* Ba2OTe(001)/CaI2(0001) interface: ML-r²SCAN+rVV10 with HSE06 band edges valence offset (film less substrate) 2.51 eV